ML estimates for possibly hypothetical materials:

We ran ML-DFT (r2SCAN) on CuAl2Rh3Se8 (space group R3m) and found that its electron band mass is 0.5 mₑ. When PaTiCl6 (protactinium titanium chloride) (space group #12) is calculated with ML-r2SCAN+U+rVV10, the electron band mass is 5 mₑ. When KTl2GaCl6 (potassium thallium gallium chloride) (space group #14) is calculated with ML-r2SCAN+rVV10, the electron band mass is 1.1 mₑ. We ran ML-DFT (r2SCAN) on Dy4InGa3O12 (dysprosium indium gallium oxide) (space group #206) and found that its electron band mass is 0.4 mₑ.